The ML-estimated high-frequency dielectric constant of YRhS3 (Pnma) is 10.

Regarding Cs2TaCuSe4, its ML-estimated volume per atom is 33 Å³.

The ML-estimated bulk modulus K associated with Na9Bi13O24 is 41 GPa.

The ML-estimated static dielectric constant exhibited by Ag0.92Cu0.08Br is 11.3.

Exercise 4. Use the fact that the ML-estimated bandgap of RbTb2Cu0.4Ag0.6Se4 is 1.66 eV.

SnOs3O8 (Ia-3) is known to have a room-temperature ML-estimated volume per atom of 10.97 Å³.

Reminder to self: ML-estimated fundamental gap of YIn0.96Ni0.04O3 = 3.38 eV.

Product: Sr0.91Sc0.0012Y0.0588TiO3
ML-estimated static relative permittivity: 310

Among its properties, NaLiSe has an ML-estimated band gap of 3.4 eV.

The ML-estimated band-gap energy exhibited by Eu2V3S5O18 (Pnma) is 1.54 electron volts.

Nominal ML-estimated volume per atom V₀ of Yb2Ca4CoGe2: 29.2 Å³

The ML-estimated in-plane lattice constant of Co0.72Cu0.28Fe2O4 [Fd-3m] has a value of 8.7 Angstrom.